Estimates for ideal, clean interfaces

cubic CoGa(110) on a rhombohedral GeTe(11-20) substrate / ML-estimated r²SCAN+rVV10 (remark: this method failed a lab check: work of separation) / work of separation 1.57 J m⁻²